Surrogate-model predictions

Formula, Symmetry, Case, Functional, Binding energy (isolated defects minus complex) for Fermi level at the conduction band minimum [eV]
InGaZnO4, P2/m, "Ag on In's site next to Mg on Zn's site, an ordered alloy", estimated HSE06, 0.04